Rough figures, taken from calculations and perturbed at random

formula & symmetry & system & method & remark & result \\
\hline
diamond cubic Si & Fd-3m & first-neighbour pair formed by Au substituting for Si and a single C interstitial & approximate HSE06 & Au_Si–C_i(-1) can rearrange into a lower defect; Au_Si–C_i can rearrange into a lower defect & -1/-2 thermodynamic level (from VBM) 0.56 eV \\
θ-Al2O3 & - & N substituting for O adjacent to the Hf-on-Al substitution & approximate HSE06 & - & complex binding energy for total charge +1 -0.59 eV \\
HfZrO4 & Pc & Sc at a Hf site paired with Sr in place of one Hf atom, an ordered alloy & approximate HSE06 & the host may rearrange around Sc_Hf–Sr_Hf(+1) & +1/0 ionization level above the VBM 0.4 eV \\
wurtzite GaN & P63mc & H_i defect and Sc substituting for Ga side by side & approximate HSE06 & - & association energy for Sc_Ga(0) + H_i(-1) → Sc_Ga–H_i(-1) 0.69 eV \\